Learned estimates of DFT results:

Pd3Sn contact on diamond(111)
functional: ML-r²SCAN with HSE06 band edges
remark: this method failed a lab check
Schottky barrier height for electrons: 4.11 eV

YTaO4 in C2/c, Bi-on-Ta substitution
functional: ML-r²SCAN with HSE06 band edges
remark: further charges may be stable
E(0/-) - E_VBM: 2.44 eV